Estimated by a model fitted to DFT

TiAl₃(112) with a TiAlN₂(001) [rock salt (100)] overlayer by surrogate r²SCAN+rVV10 => work of separation 2.16 J/m^2
Ti₆O(0001) with a Ni₃N(0001) overlayer by surrogate r²SCAN+rVV10 => work of separation 6.29 J/m^2
Ir(111) with a FeAl₆(001) overlayer by surrogate r²SCAN+rVV10 => work of separation 5.15 J/m^2
PbS(110) with a BaZrO₃(110) overlayer by surrogate r²SCAN+rVV10 => work of separation 1.02 J/m^2
Pm-3m MgAu(100) on Pnma Sr3SiO(010) by surrogate r²SCAN+rVV10 (remark: this method failed a lab check: work of separation) => work of separation 1.23 J/m^2
P63/mmc InSe(0001) on Fm-3m ZrO2(110) by surrogate r²SCAN+rVV10 => work of separation 0.52 J/m^2
Fm-3m PaAs(100) on Pn-3m SiC2N4(100) by surrogate r²SCAN+rVV10 (remark: this method failed a lab check: work of separation) => work of separation 1.82 J/m^2
YGe₃(001) with a WTe₂(001) overlayer by surrogate r²SCAN+rVV10 => work of separation 0.48 J/m^2